Estimates from a network trained on simulations:

When the neutral Zn vacancy in monoclinic Au2ZnAl (P21/m) (zinc chemical potential at its upper limit) is calculated with ML-r²SCAN, the ΔE_f is 0.59 eV.

When the neutral N vacancy in rhombohedral Ti5C4N (R-3m) (nitrogen chemical potential at its upper limit) is calculated with ML-r²SCAN, the ΔE_f is 2.79 eV.

We ran ML-r²SCAN on a neutral Cu vacancy in NaLi2Tl3Cu2In2S10 (C2) (Cu-rich) and found that its ΔE_f is 1.31 eV.

When the neutral Br vacancy in monoclinic Na3GdI2Br4 (P21/c) (bromine chemical potential at its upper limit) is calculated with ML-r²SCAN, the ΔE_f is 3.61 eV.